# Approximate values from a learned model for known or invented materials (not first-principles results)

We ran ML-r2SCAN+rVV10 with HSE06 band edges on Pd(111) on NaF(110) (rock salt structure) and found that its electron barrier is 4.27 eV.

We ran ML-r2SCAN+rVV10 with HSE06 band edges on I4/mcm Mo5Si3(110) on R-3m YOF(0001) (remark: this method failed a lab check) and found that its electron barrier is 2.70 eV.

We ran ML-DFT-r2SCAN on cubic Ti3NbN (space group Pm-3m) and found that its shear modulus is 87 GPa.

When H at an interstitial site in cubic CdZn3Te4 (space group P-43m) (growth conditions most conducive to defect formation) is calculated with ML-r2SCAN+rVV10 with HSE06 band edges (remark: further charges may be stable), the formation energy with Fermi level in mid gap is 2.13 eV.

When Pm-3m YbIn(110) on Fm-3m HgF2(100) is calculated with ML-r2SCAN+rVV10 with HSE06 band edges (remark: this method failed a lab check), the electron barrier is -0.16 eV.

When trigonal Fr3KCaAg2H8 (space group P3) is calculated with ML-DFT-r2SCAN, the predicted band gap is 2.84 eV.

We ran ML-DFT-r2SCAN on the (31-3) surface of CrFe2Pd8 (space group C2/m) and found that its work function is 4.76 eV.

When La5Re2O12 (space group C2/m) is calculated with ML-PBEsol+U, the electronic permittivity is 5.89.

When P43212 SiO2(001) on I-42m Zr3GeO8(101) is calculated with ML-r2SCAN+rVV10 (remark: this method failed a lab check), the work of separation is 2.72 J/m².

We ran ML-DFT-r2SCAN on Li2MgGe (space group F-43m) and found that its energy of formation is -0.38 eV per atom.

We ran ML-DFT-r2SCAN on La48IrGe15 (space group P1) and found that its bulk modulus is 37.9 GPa.

When orthorhombic La2GdSbO7 (space group Imma) is calculated with ML-DFT-HSE06, the predicted band gap is 4.34 eV.

When triclinic Cu2Ni(H2P2O7)2·2H2O (space group P-1) is calculated with ML-r2SCAN+U (remark: without LO-TO splitting), the top optical phonon is 3581 cm⁻¹.

We ran ML-r2SCAN+rVV10 on TiC(100)/h-BN monolayer and found that its unrelaxed work of separation is 0.40 J/m².

When a N dopant on a S site in rhombohedral SnS2 (space group R-3m) is calculated with ML-r2SCAN+rVV10 with HSE06 band edges (remark: further charges may be stable), the transition level above valence band (0/-1) is 1.34 eV.

We ran ML-DFT-r2SCAN on Ge–Si–Te glass (16 at.% Ge, 41 at.% Si and 43 at.% Te) (remark: a learned potential made the glass) and found that its static dielectric constant is 15.4.

When Hf0.74La0.14Sc0.12Ox glass is calculated with ML-r2SCAN with HSE06's shift (remark: a learned potential made the glass; this method failed a lab check), the predicted Tauc gap is 5.50 eV.

When the (1 1 1) cubic Ta2O5 surface (space group Pm-3m) is calculated with ML-DFT-r2SCAN, the ionization potential is 7.61 eV.

When the (0 0 1) tetragonal Li8Zn surface (space group I4/mmm) is calculated with ML-DFT-r2SCAN, the surface energy is 0.49 J/m².

When a-Sc0.8Ta0.2O1.7 in contact with WSe2 monolayer is calculated with ML-r2SCAN with hybrid band edges (remark: a learned potential made the glass; this method failed a lab check), the electron barrier is 1.57 eV.

We ran ML-DFT-r2SCAN on tetragonal AsBO4 (space group I41/amd) and found that its bulk modulus is 196 GPa.

We ran ML-r2SCAN+rVV10 on amorphous Cr67H33 at 2.139 g/cm³ (remark: a learned potential made the glass) and found that its formation energy is 0.36 eV/atom.

We ran ML-DFT-r2SCAN on amorphous Zr48B34Ca18 (remark: a learned potential made the glass) and found that its density is 4.47 g/cm³.

When a missing C atom in orthorhombic RbSeCN (space group Pnma) is calculated with ML-DD-RSH-CAM (remark: further charges may be stable), the transition level above valence band (+1/0) is 1.54 eV.